Estimates, from a fitted model

# ML-estimated volume per atom [Å³/atom]
Zr2SrTeO7 = 14.31
Sr3Ga2P6H6O18 = 12.32
Cu2Na4Te2S3O17 = 13.07
HgH5N9O4 (P21/c) = 11.17
H4BrSe10O = 21.3
H9PtCl2O7 = 10.61
Zn2K2P3H3O12 = 12.03
K3Tc2Br8 = 32.1
InH2C6O4I4N2 (Pnma) = 21.4
Rb5Se23V21 = 21.5
Mo3RbO9 (C2/m) = 14.44
HgK2SBrO4F = 18.82
CaNa2H4 = 13.87
AgGa0.92Sr0.08S2 = 21.6
EuBa3Ir2O9 = 14.85
CoGa0.64Cr0.36O2 (R-3m) = 10.28
MoSnO4 = 11.63
KCaCrF6 = 14.74
RuTi2C4Br6O4 = 23.9
PH11Pb6N2F6 = 13.79
Rb4Sb2O5 = 23.3
BH7Te4Ag2O2F2 = 16.61
CdTe2I = 34.8
EuAgPS3 = 22.5